Machine-learning estimates, not calculations

Interstitial Cd (Cd_i) diffusion in θ-Al2O3 (q=0) was studied in surrogate r2SCAN, where its migration barrier equals 0.51 eV.
Within ML-estimated r2SCAN, interstitial Pt (Pt_i) diffusion in tetragonal SnO (q=0) is found to have a migration barrier of 0.81 eV.
B migration by the vacancy mechanism in HfO2 [Pca21] (polar orthorhombic, on Hf's site, paired with a vacancy of Hf, charge -5) was studied in estimated HSE06, where its migration barrier equals 2.06 eV.
Interstitial C (C_i) diffusion in garnet Y3Al5O12 (q=+2) was studied in ML-r2SCAN, where its migration barrier equals 1.28 eV.
Re migration by the vacancy mechanism in TiC [Fm-3m] (rock-salt, on Ti's site, paired with a vacancy of Ti) was studied in ML-r2SCAN, where its migration barrier equals 5.08 eV.
Within estimated r2SCAN, interstitial H (H_i) diffusion in α-quartz SiO2 (q=-1) is found to have a migration barrier of 0.74 eV.
Within surrogate HSE06, interstitial Cr (Cr_i) diffusion in wurtzite AlN (q=+2) is found to have a migration barrier of 2.36 eV.
Si migration by the interstitial mechanism in GaAs [F-43m] (zinc-blende, charge +4) was studied in ML-predicted HSE06, where its migration barrier equals 1.71 eV.